Estimates from a network trained on simulations for materials that may not exist

ML-r2SCAN+D4 gives the In$_2$SiI$_2$ (0001) surface (R$\bar{3}$m, rhombohedral) an ionization potential of 5.23 eV. ML-DFT (r2SCAN) gives GaSnP3(100) surface (Pnma) an ionization potential of 4.90 eV.